# Approximate values from a learned model (not first-principles results)

When CoMnAl2O6 (R3) is calculated with ML-r²SCAN+U and HSE06, the electronic permittivity is 4.97.
We ran ML-r²SCAN on La2O4 (C2/m, no. 12) and found that its electronic permittivity is 4.07.
We ran ML-HSE06, on the structure from r²SCAN+U on CaCu3O14V4 (P1, no. 1) and found that its electronic permittivity is 3.98.
When LiNb4O18Sc5 (Cm, no. 8) is calculated with ML-r²SCAN, the electronic permittivity by r2SCAN is 4.56.
We ran ML-r²SCAN on CdNa2Se4Ti (Pc, no. 7) and found that its electronic permittivity by r2SCAN is 4.98.
We ran ML-HSE on C10H10Cl2N6O (P-1, no. 2) and found that its electronic permittivity is 2.86.
We ran ML-HSE on BeSe4Zn3 (R3m, no. 160) and found that its electronic permittivity is 5.86.
When Y2MgO4 (I4/mmm) is calculated with ML-r²SCAN, the electronic permittivity is 4.02.
We ran ML-HSE on Ba2LaMoO6 (P-6c2, no. 188) and found that its electronic permittivity is 4.48.
When Be4Cd2S3Te3 (P2_1, no. 4) is calculated with ML-r²SCAN and r²SCAN+rVV10, the electronic permittivity is 6.28.
We ran ML-r²SCAN on BrCaHO6P2 (P-1, no. 2) and found that its electronic permittivity is 2.58.
When NO4Sm (C2/m, no. 12) is calculated with ML-r²SCANh, the electronic permittivity is 2.92.